Ni7CuAs2 (I4/mmm) / ML-r2SCAN / ρλ along the worst axis: 13.5 ×10⁻¹⁶ Ω m²
ThIr4 (Pnma) / ML-r2SCAN / ρλ along the worst axis: 25.1 ×10⁻¹⁶ Ω m²
intermetallic Ca₂RhCu₃ (R3̄m, No. 166) / ML-r2SCAN / ρλ along the worst axis: 19.2 ×10⁻¹⁶ Ω m²
intermetallic Pd₂Mg₂GaSc₃ (Cm, No. 8) / ML-r2SCAN / ρλ along the worst axis: 27.1 ×10⁻¹⁶ Ω m²
lanthanum vanadium ruthenium arsenide LaVRuAs₂ (I4̄m2, No. 119) / ML-r2SCAN / ρλ along the worst axis: 37.6 ×10⁻¹⁶ Ω m²
Ti₃Cu₂Ni₃₁Mo₂Pd₈ (P4/mmm, No. 123) / ML-r2SCAN / ρλ along the worst axis: 31.4 ×10⁻¹⁶ Ω m²
samarium lithium silicide SmLi₄Si₂ (P4₂/mnm, No. 136) / ML-r2SCAN / ρλ along the worst axis: 49.4 ×10⁻¹⁶ Ω m²
Fe₂₀Co₂Ag₆RuRh₃ (P3̄m1, No. 164) / ML-r2SCAN / ρλ along the worst axis: 17.6 ×10⁻¹⁶ Ω m²